Surrogate-model predictions

hexagonal Co (101̄1) with a W₂C (010) overlayer | ML-predicted r²SCAN+rVV10 | work of separation 4.65 J/m2
Be (0001) bonded to zinc blende-type SiC (110) | ML-predicted r²SCAN+rVV10 (remark: this method failed its lab check) | work of separation 2.7 J/m2
Ta₂C (0001) with an YB₁₂ (111) overlayer | ML-predicted r²SCAN+rVV10 | work of separation 8.15 J/m2
HoMg (100) with a LaPt₂ (110) overlayer | ML-predicted r²SCAN+rVV10 | work of separation 3.18 J/m2
ilmenite-type CaSnO₃ (101̄4) with a Pb₂O₃ (100) overlayer | ML-predicted r²SCAN+rVV10 | work of separation 1.14 J/m2
Cu (110) with a PrPt₂ (100) overlayer | ML-predicted r²SCAN+rVV10 | work of separation 3.04 J/m2
BaAg₅ (112̄1) with a Nb₅Se₄ (100) overlayer | ML-predicted r²SCAN+rVV10 | work of separation 0.9 J/m2
LiBr (100) with a BaMoO₄ (112) overlayer | ML-predicted r²SCAN+rVV10 | work of separation 0.54 J/m2
Co₂FeGa (100) with a TiSb₂ (110) overlayer | ML-predicted r²SCAN+rVV10 | work of separation 2.78 J/m2
R3m GeTe(11-20) on I-42d AgInSe2(110) | ML-predicted r²SCAN+rVV10 | work of separation 0.66 J/m2
FeNi₃ (110) with a Ni (100) overlayer | ML-predicted r²SCAN+rVV10 | work of separation 4.53 J/m2
Ca (111) bonded to YTaO₄ (1̄11) | ML-predicted r²SCAN+rVV10 (remark: this method failed a lab check: a work of adhesion's change between two substrates) | work of separation 1.11 J/m2
NiSi (001) with a Nb (100) overlayer | ML-predicted r²SCAN+rVV10 | work of separation 4.68 J/m2
SrCaGe (100) with an YPO₄ (110) overlayer | ML-predicted r²SCAN+rVV10 | work of separation 0.66 J/m2
cubic PbTiO₃ (100) with an YbHg (110) overlayer | ML-predicted r²SCAN+rVV10 (remark: this method failed a lab check: work of separation) | work of separation 1.97 J/m2
La (001) bonded to WSi-terminated W₅Si₃ (110) | ML-predicted r²SCAN+rVV10 (remark: this method has passed no lab check, and failed one on pairs that react) | work of separation 3.02 J/m2